Q: What does ML-r2SCAN meta-GGA give for Si(111) covered by Cr, with interfacial W?
A: The interface energy is 0.7 J/m².

Q: What does ML-r2SCAN meta-GGA give for 3C-SiC(001) covered by TiNi2Ga?
A: The interface energy is 1.5 J/m².

Task: estimate the ML-r2SCAN meta-GGA result for ZnS(110) covered by Ta3B4.
Answer: interface energy 1.6 J/m²

Q: What does ML-r2SCAN meta-GGA give for AlGaAs2(001) covered by CrB?
A: The interface energy is 2.3 J/m².

Q: What does ML-r2SCAN meta-GGA give for V5Si3 on ZnO(0001)?
A: The interface energy is 0.3 J/m².

Q: What does ML-r2SCAN meta-GGA give for ZnTe(001) covered by YAs?
A: The interface energy is 0.2 J/m².

Q: What does ML-r2SCAN meta-GGA give for AlGaAs2(001) covered by Ag?
A: The interface energy is 0.9 J/m².

Q: What does ML-r2SCAN meta-GGA give for AlGaAs2(001) covered by Zr2Cu?
A: The interface energy is -0.6 J/m².